ScRuRhSb (F-43m, no. 216)
functional: ML-r2SCAN meta-GGA
plasma frequency: 3.3 eV